All results below come from a machine-learned surrogate that estimates what the named method would give; none is a calculation or measurement. Some random noise has been added.

Within ML-estimated HSE06, the binding energy of the added interstitial for one Ti atom in an interstitial position added to a monovacancy with one S substituted in its first shell in germanium (remark: all defects neutral) comes to 3.5 eV.
The binding energy (energy released when two neutral defects form a neutral pair) for silicon containing La on the Si sublattice and a single Cu interstitial as nearest neighbours, according to ML-estimated HSE06, is about 2.3 eV.
If ML-estimated HSE06 is used for the Ru_i defect bound to a cluster of one As substituted next to a vacancy in germanium, the resulting neutral-interstitial binding energy is 3.8 eV.
Modelling interstitial Pt as a nearest neighbour of interstitial Li in SiGe, ordered as zinc blende (the real alloy is random) with ML-estimated HSE06, one finds that the pair stabilization energy (energy saved by combining two neutral defects into a neutral complex) is about 1.1 eV.
Note that the ML-estimated HSE06 total vacancy-dopant binding energy for the CGe2V cluster in Si (Fd-3m) (remark: all defects neutral) is about 1.20 eV.
Estimated total cluster binding energy for the dopant-decorated vacancy Bi2Se2V in Si (Fd-3m) (remark: all defects neutral) (ML-estimated HSE06): about 8.9 eV.
For a vacancy with two In and one Mg on neighbouring lattice sites in silicon (remark: all defects neutral), the ML-estimated HSE06 total vacancy-dopant binding energy is about 5.1 eV.
The ML-estimated HSE06 total association energy (energy released when the vacancy and all dopants come together, all species neutral) for the AlSi2V complex in germanium is 1.04 eV.
Note on Si (Fd-3m) containing the Pt interstitial attached to the GeV cluster: interstitial binding energy (relative to the existing neutral cluster and a distant neutral interstitial, positive if bound) with ML-estimated HSE06 is about 5.2 eV.
Entry for a monovacancy with three C and one Mg substituted in its first shell in Si (Fd-3m): ML-estimated HSE06 total binding energy (energy released on assembling the neutral cluster from isolated neutral defects) = 4.61 eV.
The ML-estimated HSE06 data give the pairing energy (isolated neutral defects minus neutral pair, positive if bound) for the nearest-neighbour configuration of In occupying one Si site and Au at an interstitial site in silicon as 1.06 eV.
Our ML-estimated HSE06 estimate of the pair stabilization energy (energy saved by combining two neutral defects into a neutral complex) for a single Sc interstitial immediately neighbouring a single Cu atom replacing Ge in SiGe, ordered as zinc blende (the real alloy is random) is 2.4 eV.
For reference, the ML-estimated HSE06 pair stabilization energy (energy saved by combining two neutral defects into a neutral complex) for a single Ru atom replacing Si and one Se atom in place of a host Si atom on neighbouring sites in silicon is 1.73 eV.
Our ML-estimated HSE06 estimate of the pairwise binding energy for the 1NN complex of substitutional Cu on the Si site with a single Sn atom replacing Ge in SiGe (remark: all defects neutral) is 0.0 eV.
For a dopant-vacancy complex of composition N2CV in silicon, the total complex binding energy (summed formation energies of the neutral constituents minus that of the neutral cluster) at the ML-estimated HSE06 level of theory is 5.3 eV.
